Machine-learning estimates.

With ML-HSE06 with spin–orbit coupling, we obtain for the Zn<sub>x</sub>Cd<sub>1−x</sub>Te (x = 0.0625)/Cd<sub>x</sub>Mg<sub>1−x</sub>Te (x = 0.8125) interface on Hg<sub>0.125</sub>Cd<sub>0.875</sub>Te(001) (remark: this method failed a lab check) an electron barrier from the first layer into the second of 0.15 eV.
Calculations on the In<sub>x</sub>Ga<sub>1−x</sub>Sb (x = 0.125)/In<sub>0.5</sub>Al<sub>0.25</sub>Ga<sub>0.25</sub>As interface on AlAs<sub>0.75</sub>P<sub>0.25</sub>(001) with ML-HSE06 with spin–orbit coupling (remark: this method failed a lab check) yield an electron barrier from the first layer into the second of -0.14 eV.
Calculations on In0.1875Ga0.8125As0.25Sb0.75/In0.1875Al0.8125As0.6875Sb0.3125 on In0.4375Al0.5625As(110) with ML-HSE06 with spin–orbit coupling (remark: this method failed a lab check) yield an electron barrier from the first layer into the second of 0.30 eV.
With ML-HSE06 with spin–orbit coupling, we obtain for the InAs<sub>1−x</sub>P<sub>x</sub> (x = 0.9375)/Al<sub>0.6875</sub>Ga<sub>0.3125</sub>As<sub>0.25</sub>Sb<sub>0.75</sub> interface on GaSb(001) (remark: this method failed a lab check) an electron barrier from the first layer into the second of 0.86 eV.
Calculations on the indium phosphide/Si<sub>0.78125</sub>Ge<sub>0.09375</sub>Sn<sub>0.125</sub> interface on In<sub>0.625</sub>Al<sub>0.375</sub>As(001) with ML-HSE06 with spin–orbit coupling (remark: this method failed a lab check) yield an electron barrier from the first layer into the second of -0.26 eV.
Calculations on the Hg<sub>x</sub>Zn<sub>1−x</sub>Se (x = 0.625)/In<sub>x</sub>Ga<sub>1−x</sub>As (x = 0.875) interface on In<sub>0.4375</sub>Ga<sub>0.5625</sub>Sb(001) with ML-HSE06 with spin–orbit coupling (remark: this method failed a lab check) yield an electron barrier from the first layer into the second of 0.14 eV.
With ML-HSE06 with spin–orbit coupling, we obtain for the In<sub>0.125</sub>Al<sub>0.3125</sub>Ga<sub>0.5625</sub>As<sub>0.375</sub>P<sub>0.625</sub>/In<sub>0.0625</sub>Al<sub>0.625</sub>Ga<sub>0.3125</sub>As<sub>0.8125</sub>Sb<sub>0.1875</sub> interface on Si<sub>0.25</sub>Ge<sub>0.75</sub>(001) (remark: this method failed a lab check) an electron barrier from the first layer into the second of 0.03 eV.
Calculations on the GaAs<sub>1−x</sub>Sb<sub>x</sub> (x = 0.6875)/In<sub>0.0625</sub>Al<sub>0.875</sub>Ga<sub>0.0625</sub>As interface on InP(001) with ML-HSE06 with spin–orbit coupling (remark: this method failed a lab check) yield an electron barrier from the first layer into the second of 0.06 eV.